# Neural-network predictions for known or invented materials (not first-principles results)

Task: estimate the ML-r²SCAN with HSE06's shift result for amorphous 81.7SiO2·9.5P2O5·5.3Al2O3·3.6Y2O3 (remark: a learned potential made the glass; this method failed a lab check).
Answer: estimated Tauc gap 7.06 eV

Task: estimate the ML-HSE06 result for S on N's site in AlN [P63mc] (remark: further charges may be stable).
Answer: (+1/0) defect level above the top of the valence band 5.35 eV

Q: What does ML-r2SCAN give for a (11-2) slab of Au6Bi11Y [Cm]?
A: The meta-GGA (r2SCAN) adsorption energy for *H is 0.20 eV.

Q: What does ML-r2SCAN give for Al16Pd7Y6 [P3]?
A: The G is 54 GPa.

Q: What does ML-r²SCAN+rVV10 with HSE06 band edges give for P63/mmc Mo2GaC(0001) on R-3m NaN3(01-12) (remark: this method failed a lab check)?
A: The n-type Schottky barrier is 1.97 eV.

Task: estimate the ML-r2SCAN result for In2LaRh6Sr3Zn8 [R3m].
Answer: ωp 3.32 eV

Task: estimate the ML-HSE06 result for As2Ca4KNaS8Y4 [P-1].
Answer: estimated band gap Eg 1.36 eV

Task: estimate the ML model of the study of a defect (r²SCAN, against HSE06's band edges, with one trapped carrier's self-interaction removed) result for a Zr atom occupying a Sc lattice site (Zr_{Sc}) in AgF4Sc [Cmmm] (remark: further charges may be stable).
Answer: E_form (mid-gap Fermi level, growth conditions favoring the defect) 1.29 eV

Task: estimate the ML-HSE06 + spin-orbit coupling result for Al0.375Ga0.625As/In0.5Al0.5P on GaAs(001) (remark: this method failed a lab check).
Answer: valence-band edge of the first layer above that of the second layer 0.57 eV

Task: estimate the ML-r2SCAN result for Pd2PrSi2 [I4/mmm] (remark: 4f levels left out).
Answer: estimated band gap Eg 0.00 eV

Task: estimate the ML-r2SCAN result for amorphous 31.6B2O3·34.2SiO2·34.2ZrO2 (remark: a learned potential made the glass).
Answer: low-frequency dielectric constant 7.03

Q: What does ML-HSE06 give for a H interstitial defect (H_{i}) in Li8Nb7O24Ta [R3] (remark: further charges may be stable)?
A: The (+1/0) defect level above the top of the valence band is 4.37 eV.